Calculated results with some random noise added

Hf0.5Zr0.5O2 in hafnia's polar orthorhombic form, with Hf and Zr in alternate (001) planes, Al_Zr-W_Hf complex by approximate HSE06 => energy of the +1/0 transition above the valence band top 3.79 eV
crystalline InGaZnO4, with Ga and Zn ordered in rows, Sn_Ga-H_i pair by approximate HSE06 => transition level above valence band (+2/0) 2.65 eV